# Neural-network predictions for possibly hypothetical materials

At the ML-r2SCAN level, hexagonal Sc₂PdGe₃ [P6/mmm] shows a Drude plasma energy ħΩ_p of 3.3 eV.
At the ML-r2SCAN level, Co3RhSi8 [I4/mmm] shows a formation energy from the elements of -0.4 eV atom⁻¹.
According to ML-r2SCAN, tetragonal Y₃Ru₂ [I4/mmm] has a rigidity modulus of 38 GPa.
According to ML-r²SCAN+rVV10, Zr3TaGaSnS6 [P-3] has a Drude plasma energy ħΩ_p of 3.0 eV.
According to ML-r²SCAN+rVV10 on a learned potential's paths, W migration by the vacancy mechanism in WLa3Se4 [P63/mmc] (path: the easiest) has a diffusion energy barrier of 2.2 eV.
At the ML-r2SCAN level, a dilute Zr solute in Nb [Im-3m] shows a heat of solution ΔH_sol from the pure element of 0.4 eV.
According to ML-r2SCAN, orthorhombic Cu₃Ag₃Ir₅Au₅ [Cmmm] has a rigidity modulus of 51 GPa.
According to ML-r²SCAN+rVV10 with HSE06 band edges, ZrO₂(100) (Pca2₁) covered by InGaP₂(001) (P-4m2) [zincblende (100)] has a band offset VBM(InGaP₂) − VBM(ZrO₂) of 3.7 eV.